Predictions of a model fitted to DFT (not calculations):

formula & space group & system & functional & remark & result \\
\hline
ScAu3(NO2)4(NO3)16 & P-1 & (10-2) surface & ML-r²SCAN+rVV10 & - & ionization energy 8.0 eV \\
amorphous Si39Al37Ta24 oxynitride with 38% N & - & - & an ML model of a learned potential & - & mass density (ρ) 4.4 g/cm3 \\
RhSi3 on amorphous Al2O3 & - & - & ML-r2SCAN & a learned potential made the glass & unrelaxed interfacial separation energy per unit area 1.5 J m⁻² \\
InSe (0001) (P6₃/mmc) covered by MnS (100) & - & - & ML-r²SCAN+rVV10 with HSE06 band edges & - & VBO (film relative to the substrate) 0.5 eV \\
In₂Ag₃Ru & P4/mmm & - & ML-r2SCAN & - & bulk elastic modulus 109 GPa \\
amorphous (La₂O₃)₀.₃₅₂(In₂O₃)₀.₁₈(HfO₂)₀.₃₆₁(Lu₂O₃)₀.₁₀₇ & - & - & ML-r²SCAN with HSE06's shift & a learned potential made the glass; this method failed a lab check & estimated Tauc bandgap E_g 4.5 eV \\
Cs₄PtS & P4/mmm & - & ML-r²SCANh & without LO-TO splitting & highest-frequency Γ mode without LO–TO splitting 163 cm^-1 \\
WSe₂ & P6₃/mmc & H interstitial & an ML model of the study of a defect (r²SCAN+rVV10, against HSE06's band edges) & further charges may be stable & E_form (mid-gap Fermi level, growth conditions favoring the defect) 1.7 eV \\